Task: estimate the ML-DFT-r2SCAN result for Zn₆TiZr₅ (space group Cmmm, #65).
Answer: E_f -0.29 eV per atom

Q: What does ML-r2SCAN+rVV10 give for RhU₆Se₃S₂ (space group Fm-3m, #225)?
A: The E_f is -1.39 eV per atom.

Q: What does ML-DFT-r2SCAN give for Cu6Au2Ge (space group P2/m)?
A: The E_f is 0.02 eV per atom.

Task: estimate the ML-r2SCAN+rVV10 result for BiCd₂Se₃ (space group Pnma, #62).
Answer: E_f -0.50 eV per atom

Q: What does ML-r2SCAN+rVV10 give for PdH₃AlH₃ (space group Cmc2₁, #36)?
A: The E_f is 0.00 eV per atom.

Q: What does ML-r2SCAN+rVV10 give for Cu₂Pb₅SrS₇ (space group P2, #3)?
A: The E_f is -0.79 eV per atom.

Task: estimate the ML-DFT-r2SCAN result for LaZnGa4 (space group Immm).
Answer: E_f -0.40 eV per atom

Task: estimate the ML-r2SCAN+U result for BaFeSi2O6 (space group I4/m).
Answer: E_f -2.90 eV per atom